# Machine-learning estimates for possibly hypothetical materials

[ML-r2SCAN] La3Pd8Ti in R-3m: plasma frequency = 2.83 eV
[ML-r2SCAN] SrPt4In6 in I-42m: plasma frequency = 2.81 eV
[ML-r2SCAN] MoCrIr2 in I4/mmm: plasma frequency = 5.39 eV
[ML-r2SCAN+rVV10] La2GeTe in Pmmn: plasma frequency = 0.87 eV